Calculated results with some random noise added

| Formula | Case | Method | Pair binding energy for a Fermi level at mid-gap [eV] |
|---|---|---|---|
| baddeleyite-type HfO2 | interstitial H and a single W atom replacing Hf on neighbouring sites | approximate HSE06 | -0.41 |